Estimates for ideal, clean interfaces

According to surrogate r2SCAN+rVV10, a cubic AuZn (111)/tetragonal TiAl3 (001) junction has a work of interfacial separation of 2.9 J/m2.
At the surrogate r2SCAN+rVV10 level, CuZn(110) on Ti2N(101) (anti-rutile structure) (remark: this method has passed no lab check, and failed one on pairs that react) shows a work of separation (WoS) of 2.7 J/m2.
At the surrogate r2SCAN+rVV10 level, I4/mcm W2B(101) on Fm-3m LaMg3(110) shows a work of interfacial separation of 3 J/m2.
At the surrogate r2SCAN+rVV10 level, Ir (111) on orthorhombic perovskite-structured LaInO3 (100) (remark: this method failed a lab check: a work of adhesion's change between two substrates) shows a work of separation (WoS) of 1.8 J/m2.
At the surrogate r2SCAN+rVV10 level, a bcc Li (110)/tetragonal Nb5Ge3 (101) junction shows a work of interfacial separation of 2 J/m2.
According to surrogate r2SCAN+rVV10, a hexagonal Ti (10-10)/6H SiC (10-10) junction (remark: this method failed a lab check: work of separation) has a work of interfacial separation of 4.8 J/m2.
At the surrogate r2SCAN+rVV10 level, K (110) on α-MoB-structured WB (112) (remark: this method has passed no lab check, and failed one on pairs that react) shows a work of separation (WoS) of 1.2 J/m2.
According to surrogate r2SCAN+rVV10, a D88 Ti5Si3 (10-10)/rhombohedral KLaO2 (10-14) junction (remark: this method failed a lab check: work of separation) has a work of interfacial separation of 1.3 J/m2.
At the surrogate r2SCAN+rVV10 level, Sr (111) on Sr-ended cubic perovskite-structured SrMoO3 (001) (remark: this method has passed no lab check, and failed one on pairs that react) shows a work of separation (WoS) of 0.9 J/m2.
According to surrogate r2SCAN+rVV10, a cubic YH2 (111)/cubic GaSb (110) junction (remark: this method failed a lab check: work of separation) has a work of interfacial separation of 1.1 J/m2.
At the surrogate r2SCAN+rVV10 level, a hcp Lu (0001)/cubic Sr3SnO (100) junction shows a work of interfacial separation of 1.7 J/m2.
At the surrogate r2SCAN+rVV10 level, a hexagonal TaB2 (10-12)/h-YInO3 (10-10) junction (remark: this method failed a lab check: work of separation) shows a work of interfacial separation of 2.6 J/m2.
According to surrogate r2SCAN+rVV10, a TaN (10-10) [P-6m2]/tetragonal WSi2 (001) junction has a work of interfacial separation of 2 J/m2.
At the surrogate r2SCAN+rVV10 level, Pm-3m VRh3(100) on Pm-3m MgPd(110) shows a work of interfacial separation of 3.4 J/m2.
According to surrogate r2SCAN+rVV10, I4/mcm Mo5Ge3(110) on P6/mmm NbAu2(10-10) has a work of interfacial separation of 4.4 J/m2.
At the surrogate r2SCAN+rVV10 level, a cubic YZn (100)/fcc Cu (110) junction shows a work of interfacial separation of 3.5 J/m2.
According to surrogate r2SCAN+rVV10, P42/mnm CoGa3(001) on Fm-3m SnF3(100) (remark: this method failed a lab check: work of separation) has a work of interfacial separation of 1 J/m2.
At the surrogate r2SCAN+rVV10 level, a cubic ThN (110)/cubic TbHg (111) junction shows a work of interfacial separation of 2.5 J/m2.
At the surrogate r2SCAN+rVV10 level, a cubic Laves phase ZrW2 (111)/β-Ta2N (11-2-1) junction shows a work of interfacial separation of 5.3 J/m2.
According to surrogate r2SCAN+rVV10, a cubic Li3Sb (100)/tetragonal LaOF (001) junction has a work of interfacial separation of 1.1 J/m2.
At the surrogate r2SCAN+rVV10 level, a cubic Rb2S (110)/cubic Rb2Se (110) junction shows a work of interfacial separation of 0.6 J/m2.
According to surrogate r2SCAN+rVV10, a cubic SrSe (100)/rhombohedral SnSb2Te4 (0001) junction has a work of interfacial separation of 0.3 J/m2.
At the surrogate r2SCAN+rVV10 level, P6/mmm ThNi2(0001) on Fm-3m Pt(111) shows a work of interfacial separation of 4.7 J/m2.
At the surrogate r2SCAN+rVV10 level, a hexagonal Hf (0001)/cubic MgAg (110) junction shows a work of interfacial separation of 2.7 J/m2.